However they are worded, all statements below give machine-learned estimates of the named method's results, not calculations or measurements. Some random noise has been added.

Next is interstitial Cu next to interstitial vanadium in zinc-blende InP (F-43m), where estimated HSE06 puts the binding energy (positive if they attract) (between neutral defects) at about 0.63 eV.
The estimated HSE06 value of the binding energy of the complex (neutral pair from neutral constituents, positive if bound) for interstitial B next to interstitial Zn in rhombohedral LaAlO3 (R-3c) is 1.3 eV.
With estimated HSE06, the pair binding energy for neutral pair from neutral constituents (positive = bound) for Ti on Ge's site next to interstitial Mn in rutile GeO2 (P42/mnm) is about 1.69 eV.
In estimated HSE06, the binding energy of the complex for neutral defects (energy released on pairing) associated with the sodium-carbon pair (Na_Zr–C_i) in ordered Hf0.5Zr0.5O2 (Pc, chemically ordered alloy) is 5.15 eV.
Within the estimated HSE06 approximation, the E_bind (positive if bound) for neutral pair from neutral constituents for an Au–Mn defect pair (Au_i–Mn_i) in α-quartz GeO2 (P3121) takes the value about 1.72 eV.
Q: What is the estimated HSE06 binding energy of the complex for neutral pair from neutral constituents (energy cost of separating the pair) for the Ga–Si complex (Ga<sub>Hf</sub>–Si<sub>Hf</sub>) in HfZrO<sub>4</sub> (Pc, #7, an ordered alloy)? A: 0.64 eV.
The table lists the estimated HSE06 binding energy (positive if they attract) (between neutral defects) for a pair made of a Zn dopant on a Ga site and a Co interstitial in alpha-GaN as 3.7 eV.
Note that the estimated HSE06 binding energy (positive if they attract) (between neutral defects) for the $\mathrm{F_{N}}$–$\mathrm{Na_{i}}$ center in wurtzite gallium mononitride is 1.4 eV.
System: H on O's site next to interstitial Na in alpha-SnO (P4/nmm); functional: estimated HSE06; binding energy for neutral pair from neutral constituents (> 0 is attractive): 0.79 eV.
The binding energy (positive if they attract) (between neutral defects) that estimated HSE06 assigns to a vacancy of O next to Cd on Hf's site in HfO2 (Pca21) is 5.69 eV.
For the pair binding energy (energy released on pairing) for neutral defects of B on Hf's site next to interstitial O in HfSiO4 (I41/amd), estimated HSE06 yields 1.91 eV.
Estimated HSE06 | a Bi substitutional on O complexed with an interstitial S atom in rutile titanium dioxide | binding energy (isolated defects minus complex) for neutral pair from neutral constituents | 1.4 eV
Applied to the sulfur–barium complex (S_i–Ba_Si) in alpha-quartz silica, estimated HSE06 gives the pairing energy for neutral defects (isolated defects minus complex) as about 5.3 eV.
Estimated HSE06 complex binding energy (neutral defects, isolated defects minus complex) for a vacancy of B next to interstitial Pt in cubic BAs (F-43m): 4.8 eV.
The estimated HSE06 functional places the pair binding energy (isolated defects minus complex) for neutral defects for Cr<sub>B</sub>-Zr<sub>B</sub> in hexagonal BN at 1.2 eV.
Note on a defect pair of a tellurium-on-carbon substitution and iron at an interstitial site in 4H-silicon carbide: pairing energy (positive means attraction) for neutral pair from neutral constituents with estimated HSE06 is 0.3 eV.
Property: complex binding energy for neutral defects (energy released on pairing); system: a pair made of a Si dopant on an O site and a Si dopant on an O site (Si_O–Si_O) in beta-Ga2O3 (C2/m); estimated HSE06 value: about -0.56 eV.
Applied to a pair of adjacent defects in monolayer WS2 comprising As occupying one S site and Fe on the W sublattice (remark: all defects neutral), estimated HSE06 gives the defect-pair binding energy as about 1.39 eV.
